Estimated by a model fitted to DFT

{"formula": "tetragonal Mo3B2(100) on tetragonal Ni3P(110)", "xc": "ML-estimated r2SCAN+rVV10", "W_sep [J/m2]": 4.25}
{"formula": "hexagonal YGa2(0001) on monoclinic HfSe3(001)", "xc": "ML-estimated r2SCAN+rVV10", "remark": "this method failed a lab check: work of separation", "W_sep [J/m2]": 2.47}